Estimated by a model fitted to DFT

| compound | theory | remark | work of separation [J/m^2] |
|---|---|---|---|
| hexagonal La(0001)/tetragonal Pt2Si(112) | surrogate r2SCAN+rVV10 | - | 3.77 |
| Hf(0001) on top of zinc blende-structured SiC(110) | surrogate r2SCAN+rVV10 | this method failed its lab check | 4.1 |
| hexagonal WC(10-10)/cubic TbNiSb(110) | surrogate r2SCAN+rVV10 | this method failed a lab check: work of separation | 2.95 |
| MAX-phase Zr2InN(0001)/orthorhombic Bi2GeO5(100) | surrogate r2SCAN+rVV10 | this method failed a lab check: work of separation | 4.67 |
| ε-Cu15Si4(110)/cubic Ca3BiN(110) | surrogate r2SCAN+rVV10 | this method failed a lab check: work of separation | 1.59 |
| fcc Cu(100)/tetragonal NbPd3(101) | surrogate r2SCAN+rVV10 | - | 3.49 |
| hexagonal Zr5Al3C(10-11)/rhombohedral RbLuSe2(10-14) | surrogate r2SCAN+rVV10 | this method failed a lab check: work of separation | 1.2 |
| monoclinic Al2O3(100)/tetragonal K2MgH4(001) | surrogate r2SCAN+rVV10 | - | 0.38 |
| Pnma IrGe(011) on P-6m2 NbN(10-10) | surrogate r2SCAN+rVV10 | - | 1.42 |
| R-3m Bi2Te2S(0001) on Pmn21 Ag3AsS4(010) | surrogate r2SCAN+rVV10 | - | 0.3 |
| cubic CoGa(110)/NaCl-type ErAs(100) | surrogate r2SCAN+rVV10 | - | 1.82 |
| cubic ScSb(100)/rhombohedral Ni3Se2(01-12) | surrogate r2SCAN+rVV10 | - | 0.66 |